{"compound": "MgGeTe2", "space_group": "R-3m", "system": "V on Mg's site, in the growth that favours it most", "method": "ML-r²SCAN+rVV10 with HSE06 band edges", "remark": "further charges may be stable", "formation energy (charge 0, Fermi level at VBM) [eV]": 0.31}
{"compound": "tetragonal GaIr₂Nb₂Sb", "space_group": "I4̄2d", "system": "hydrogen at an interstitial site (Hᵢ), at the allowed chemical potentials that minimize its formation energy", "method": "ML-r²SCAN with HSE06 band edges", "remark": "further charges may be stable", "formation energy (charge 0, Fermi level at VBM) [eV]": 1.63}